Surrogate-model predictions for possibly hypothetical materials

[ML-r²SCAN] hafnium zinc phosphorus oxynitride glass (Zn/(Hf+Zn+P) = 0.22, P/(Hf+Zn+P) = 0.15, N/(N+O) = 0.31) (remark: a learned potential made the glass): static dielectric constant ε_0 = 18.2
[ML-r²SCAN] silicon titanium oxynitride glass (Ti/(Si+Ti) = 0.15, N/(N+O) = 0.07) (remark: a learned potential made the glass): static dielectric constant ε_0 = 5.08
[ML-r²SCAN] Y0.54Si0.46O1.73 glass (remark: a learned potential made the glass): static dielectric constant ε_0 = 11.5
[ML-r²SCAN] amorphous As36Ge14Se24Te26 (remark: a learned potential made the glass): static dielectric constant ε_0 = 15.1
[ML-r²SCAN] amorphous B72Al28 oxide (remark: a learned potential made the glass): static dielectric constant ε_0 = 4.41
[ML-r²SCAN] Te0.53Y0.34Hf0.13O1.83 glass (remark: a learned potential made the glass): static dielectric constant ε_0 = 16.9
[ML-r²SCAN] Hf0.67B0.3Zr0.03O1.85 glass (remark: a learned potential made the glass): static dielectric constant ε_0 = 14.6
[ML-r²SCAN] Te0.48S0.28Ge0.15P0.09 glass (remark: a learned potential made the glass): static dielectric constant ε_0 = 17.3
[ML-r²SCAN] Al0.49B0.26Ca0.15Y0.1O1.43 glass (remark: a learned potential made the glass): static dielectric constant ε_0 = 8.7
[ML-r²SCAN] Ta0.8Si0.13La0.07O2.37 glass (remark: a learned potential made the glass): static dielectric constant ε_0 = 16.2
[ML-r²SCAN] a-Hf–Ta–O (31.8 at.% Hf, 1.3 at.% Ta and 66.9 at.% O) (remark: a learned potential made the glass): static dielectric constant ε_0 = 19.4
[ML-r²SCAN] ZnInSnOx glass (Zn:In:Sn = 46:30:24) (remark: a learned potential made the glass): static dielectric constant ε_0 = 15.0
[ML-r²SCAN] B0.61Si0.28K0.11O1.53 glass (remark: a learned potential made the glass): static dielectric constant ε_0 = 4.37
[ML-r²SCAN] amorphous Si72Na15Al13 oxide (remark: a learned potential made the glass): static dielectric constant ε_0 = 4.84
[ML-r²SCAN] Zr0.42Nb0.39Al0.19O2.1 glass (remark: a learned potential made the glass): static dielectric constant ε_0 = 20.2
[ML-r²SCAN] Al0.55B0.27Ti0.18O1.59 glass (remark: a learned potential made the glass): static dielectric constant ε_0 = 9.1
[ML-r²SCAN] silicon yttrium oxynitride glass (Y/(Si+Y) = 0.07, N/(N+O) = 0.06) (remark: a learned potential made the glass): static dielectric constant ε_0 = 4.74
[ML-r²SCAN] As0.45Ge0.26Te0.19S0.1 glass (remark: a learned potential made the glass): static dielectric constant ε_0 = 18.4
[ML-r²SCAN] amorphous Ag17Se72Te11 (remark: a learned potential made the glass): static dielectric constant ε_0 = 20.2
[ML-r²SCAN] In0.84Zn0.09Sc0.07O1.46 glass (remark: a learned potential made the glass): static dielectric constant ε_0 = 16.1
[ML-r²SCAN] Si0.69Pb0.29Zr0.02O1.71 glass (remark: a learned potential made the glass): static dielectric constant ε_0 = 7.9
[ML-r²SCAN] barium aluminum oxynitride glass (Al/(Ba+Al) = 0.09, N/(N+O) = 0.06) (remark: a learned potential made the glass): static dielectric constant ε_0 = 18.5
[ML-r²SCAN] B0.6Al0.37La0.03O1.5 glass (remark: a learned potential made the glass): static dielectric constant ε_0 = 5.71
[ML-r²SCAN] Se0.65Ge0.21Te0.14 glass (remark: a learned potential made the glass): static dielectric constant ε_0 = 10.1